Task: estimate the ML-RPBE result for Ce3Pd3Sb4(110) (I-43d, no. 220).
Answer: DFT-RPBE adsorption energy E_ads of C 3.27 eV